| formula | symmetry | theory | estimated band gap Eg [eV] |
|---|---|---|---|
| cubic GeSi7C8 | F-43m | ML-r²SCAN | 1.75 |